At the ML-r2SCAN+rVV10 with HSE06 band edges level, 1L-ZrS₃ in contact with Ti₂CCl₂ (remark: this method failed a lab check) shows an electron barrier of 0.2 eV.
At the ML-r2SCAN+rVV10 with HSE06 band edges level, 1L-WSSe (Se side down) in contact with Fe(100) (remark: this method failed a lab check) shows an electron barrier of 0.6 eV.